Estimated by a model fitted to DFT

We ran ML-predicted HSE06 on Se on O's site next to Sr on Hf's site in monoclinic HfO2 (P21/c) and found that its binding energy when E_F lies at the host's own trapped hole's level is 0.58 eV.